{"formula": "YZrP", "sg": "I4/mmm", "xc": "ML-r²SCAN", "imaginary part of the dielectric constant due to interband transitions at 1.5 eV": 18.5}
{"formula": "In₂Pt₇Ca₃", "sg": "R-3m, #166", "xc": "ML-r²SCAN", "imaginary part of the dielectric constant due to interband transitions at 1.5 eV": 28.4}
{"formula": "SrVTeP2Pd9", "sg": "I4mm", "xc": "ML-r²SCAN", "imaginary part of the dielectric constant due to interband transitions at 1.5 eV": 25.5}
{"formula": "Ca₁₀SrBa", "sg": "Pmmm, #47", "xc": "ML-r²SCAN", "imaginary part of the dielectric constant due to interband transitions at 1.5 eV": 9.7}
{"formula": "GaY₃Si₃", "sg": "Imm2, #44", "xc": "ML-r²SCAN", "imaginary part of the dielectric constant due to interband transitions at 1.5 eV": 17.6}
{"formula": "Ru₁₂AgCu₃Y₁₆", "sg": "P3m1, #156", "xc": "ML-r²SCAN", "imaginary part of the dielectric constant due to interband transitions at 1.5 eV": 19.4}
{"formula": "Ru₃Pd₆Fe₃Ta₄", "sg": "Pmmm, #47", "xc": "ML-r²SCAN", "imaginary part of the dielectric constant due to interband transitions at 1.5 eV": 36.0}
{"formula": "Sr₂Ni₄Ge₃In", "sg": "P-4m2, #115", "xc": "ML-r²SCAN", "imaginary part of the dielectric constant due to interband transitions at 1.5 eV": 17.0}
{"formula": "SnPdMg₄", "sg": "C2/c, #15", "xc": "ML-r²SCAN", "imaginary part of the dielectric constant due to interband transitions at 1.5 eV": 34.0}
{"formula": "Ti3RuIr2", "sg": "P4/mmm", "xc": "ML-r²SCAN", "imaginary part of the dielectric constant due to interband transitions at 1.5 eV": 19.4}
{"formula": "Zr₇Al₃N₁₁", "sg": "P31m, #157", "xc": "ML-r²SCAN", "imaginary part of the dielectric constant due to interband transitions at 1.5 eV": 6.3}
{"formula": "ZnY₃Ge₃", "sg": "C2/m, #12", "xc": "ML-r²SCAN", "imaginary part of the dielectric constant due to interband transitions at 1.5 eV": 17.6}
{"formula": "TiMg₆Ca", "sg": "Cmmm, #65", "xc": "ML-r²SCAN", "imaginary part of the dielectric constant due to interband transitions at 1.5 eV": 30.7}
{"formula": "Ta₂Si₃Sn₄Sb₃As₄", "sg": "I4/mcm, #140", "xc": "ML-r²SCAN", "imaginary part of the dielectric constant due to interband transitions at 1.5 eV": 26.4}
{"formula": "Rh₂CaGe", "sg": "Fm-3m, #225", "xc": "ML-r²SCAN", "imaginary part of the dielectric constant due to interband transitions at 1.5 eV": 22.6}
{"formula": "TaLa₇Ca₃Sr₂₁O₃₂", "sg": "Pmmm, #47", "xc": "ML-r²SCAN", "imaginary part of the dielectric constant due to interband transitions at 1.5 eV": 2.02}